Estimates, from a fitted model

Columns: ML-estimated forbidden gap [electron volts]; ML-estimated shear modulus [GPa]; ML-estimated thermal conductivity [W/m·K]
Cs₂Cd₃(La₄O₇)₄ | 4.47, 46, 1.56
ScNb₂NO₅ | 2.52, 80, 3.12
In₀.₈₂Ga₀.₁₈CuTe₂ | 1.05, 20, 3.14
LaTmPClO4 | 5.20, 40, 2.40
Ir0.6365Al0.0335S2 | 1.62, 72, 9.3
Ni0.4947Pd0.4753S2 | 0.33, 41, 10.3
RbPbI₁.₈₃Br₁.₁₇ | 2.19, 7.1, 0.272
Sr₂Lu₂O₅ | 5.39, 61, 2.13
Cs₄CoBr₆ | 3.51, 6.4, 0.54
VMg2BiO6 | 2.94, 41, 2.19
Na0.03Ag0.97Cl | 3.24, 7.7, 0.70
AgBaGaSeTe₂ | 1.38, 18, 0.501
Na₄MgGe₂S₆ | 3.14, 18, 1.07
Cd0.06In0.94Te0.15As0.85 | 0.51, 25, 4.01
K₂H₄SBr₄O₄ | 5.19, 6.5, 0.69
BaZnSeO | 3.33, 31, 2.01